Learned estimates of DFT results (not calculations)

ML-HSE gives orthorhombic YGaN2 (space group Pmma, no. 51) a predicted band gap of 1.31 eV.
ML-r²SCAN gives amorphous SiO2/HfO2 with an oxide layer of Ac (remark: a learned potential made the glass; this method failed a lab check; the HfO2 is largely crystalline) a threshold shift of -0.599 V.
ML-RPBE gives the (-2 1 2) triclinic CsGe3WSi8N16 surface (space group P-1, no. 2) an adsorption energy of H by RPBE of -0.87 eV.
ML-r²SCAN with HSE06 band edges gives the NbCr2/Si(001) metal-semiconductor junction, with interfacial Sc (remark: this method failed a lab check) an electron barrier of 0.36 eV.
ML-r²SCAN with HSE06 band edges gives the point defect Al_Mg in rhombohedral magnesium carbonate (space group R-3c, no. 167) (optimal growth conditions for forming the defect) (remark: further charges may be stable) a formation energy with Fermi level in mid gap of 0.61 eV.
ML-r²SCAN gives Pt3Zn on InGaP2(110) an interface energy of -0.10 J/m².
ML-r²SCAN+rVV10 with HSE06 band edges gives the point defect Pd_Ga in orthorhombic GaNb3O9 (space group Pmc2_1, no. 26) (optimal growth conditions for forming the defect) (remark: further charges may be stable) a formation energy with Fermi level in mid gap of 0.84 eV.
ML-r²SCAN+U predicts that triclinic NiGa2GeO6 (space group P1, no. 1) has a predicted band gap of 2.84 eV.
ML-r²SCAN with HSE06 band edges gives the point defect Eu_Ca in monoclinic Ca2PtSnO6 (space group P2_1/c, no. 14) (remark: further charges may be stable) a transition level above valence band (+1/0) of 1.79 eV.
ML-r²SCAN+rVV10 predicts that Ti0.85Al0.1Mg0.05O1.9 glass (remark: a learned potential made the glass) has a Young's modulus of 127 GPa.
ML-r²SCANh predicts that tetragonal calcium magnesium oxide (space group P4/mmm, no. 123) has a static dielectric constant of 25.2.
ML-r²SCAN+rVV10 predicts that triclinic ZnMn6H2O4N2·2H2O (space group P-1, no. 2) (remark: without LO-TO splitting) has a highest zone-center phonon of 3160 cm⁻¹.
ML-r²SCAN+rVV10 with HSE06 band edges gives the ferroelectric orthorhombic HfO2(100)/AgTcO4(001) heterointerface a valence offset (film less substrate) of -0.27 eV.
ML-HSE06+SOC gives ZnSe/Al0.125Ga0.875As on GaAs(001) (remark: this method failed a lab check) a hole barrier from the first layer into the second of -0.85 eV.
ML-r²SCAN+rVV10 gives Ag3Sn(001) on Ti5Al2C3(0001), coincidence cell 2 (remark: this method failed a lab check) a work of separation of 3.28 J/m².
ML-HSE predicts that the (1 1 2) triclinic calcium metasilicate surface (space group P-1, no. 2) (from the bulk band edges) has an ionization energy of 7.73 eV.
ML-r²SCAN predicts that Mo0.83Cu0.13Si0.04 glass (remark: a learned potential made the glass) has a density of 9.62 g/cm³.
ML-r²SCAN gives cubic SrCaAgSn (space group F-43m, no. 216) a bulk modulus of 38.2 GPa.
ML-r²SCAN+rVV10 predicts that Cs2AuBi (space group Cmcm) (at 300 K) has an isotopically pure lattice thermal conductivity of 0.43 W/(m K).
an ML model of the study of a defect (r²SCAN, against HSE06's band edges) gives the point defect Mg_In in cubic Ga7InAs8 (space group F-43m, no. 216) (remark: further charges may be stable) a defect's formation energy in mid-gap, under the growth that favours it of 0.30 eV.
an ML model of a dielectric-dependent hybrid+SOC gives β-Al0.75Ga1.25O3/β-In0.25Ga1.75O3 on β-AlGaO3(001) (remark: this method failed a lab check) an electron barrier from the first layer into the second of -0.93 eV.
ML-r²SCAN+rVV10 gives AgCrTe4 (space group P2/m) a predicted band gap of 0.00 eV.
ML-HSE predicts that Cr on Zr's site in CaZrV2O8 (space group I-4m2) (remark: further charges may be stable) has a transition level above valence band (0/-1) of 1.40 eV.
ML-r²SCAN with HSE06 band edges predicts that the point defect Ge_i in monoclinic zirconium titanate (space group P2/c, no. 13) (optimal growth conditions for forming the defect) (remark: further charges may be stable) has a formation energy with Fermi level in mid gap of 0.88 eV.